Estimates, from a fitted model

Each compound, then its ML-estimated bulk modulus K [GPa]
Cs5TlO4, 27
Ni2Mo3C0.67N0.33, 330
ditungsten nitride (W2N), 380
Mg1.2Fe1.8O4, 170
LiMnP, 49
MnCoH3O4, 67
monoclinic TbGdO3 [C2/m], 140
NiP1.06As0.94, 120